Estimated by a model fitted to DFT

| formula | theory | remark | result |
|---|---|---|---|
| Os(0001) on top of C(110) (diamond type) | surrogate r²SCAN+rVV10 | this method failed its lab check | interfacial cleavage energy 5 J m-2 |
| Fm-3m PbSe(100)/R-3m Ca₂AsI(10-14) interface | surrogate r²SCAN+rVV10 | - | work of separation (WoS) 1 J m-2 |